Machine-learning estimates, not calculations

| formula | method | remark | work of separation [J/m²] |
|---|---|---|---|
| I4/mmm SrGa4(112) on R-3m KLaO2(0001) | ML-estimated r2SCAN+rVV10 | this method failed a lab check: work of separation | 0.4 |
| ErSb (100) (Fm-3m)/YVO4 (110) (I41/amd) | ML-estimated r2SCAN+rVV10 | this method failed a lab check: work of separation | 0.8 |
| Fm-3m ZrN(100) on Pm-3m NbIr3(110) | ML-estimated r2SCAN+rVV10 | - | 3.5 |
| NiSb2 (101) (Pnnm)/Nb5B6 (010) (Cmmm) | ML-estimated r2SCAN+rVV10 | - | 3 |
| BaWO4 (101) (I41/a)/Ge4As2Te7 (0001) (R-3m) | ML-estimated r2SCAN+rVV10 | - | 0.3 |
| Imm2 Cu2SnTe3(010) on Fm-3m PbSe(111) | ML-estimated r2SCAN+rVV10 | this method failed a lab check: work of separation | 0.3 |
| Ta3Al2C (110) (P4132)/K2S (110) (Fm-3m) | ML-estimated r2SCAN+rVV10 | this method failed a lab check: work of separation | 1.1 |
| NbAs2 (20-1) (C2/m)/ScSb (100) (Fm-3m) | ML-estimated r2SCAN+rVV10 | - | 1.2 |
| P3121 GaAsO4(01-12) on Fm-3m HoN(100) | ML-estimated r2SCAN+rVV10 | - | 1.4 |
| CuAu (101)/Ti-terminated Mn5Si3-structured Ti5Si3 (10−11) interface | ML-estimated r2SCAN+rVV10 | this method has passed no lab check, and failed one on pairs that react | 3.3 |
| Cd (10-10) (P63/mmc)/TiSi2 (010) (Fddd) | ML-estimated r2SCAN+rVV10 | - | 1.6 |
| Cmc21 ZrGeTe4(010) on Fm-3m Mg2Si(110) | ML-estimated r2SCAN+rVV10 | - | 0.5 |
| TmMg (100) (Pm-3m)/DyH2 (110) (Fm-3m) | ML-estimated r2SCAN+rVV10 | - | 1.6 |
| Fm-3m Pt(111) on R-3 MgPSe3(0001) | ML-estimated r2SCAN+rVV10 | this method failed a lab check: work of separation | 1 |
| Zr2Se (100) (Pnnm)/PtCoO2 (0001) (R-3m) | ML-estimated r2SCAN+rVV10 | - | 4.5 |
| NbAs2 (10-1) (C2/m)/Ti9Se2 (010) (Pbam) | ML-estimated r2SCAN+rVV10 | - | 1.9 |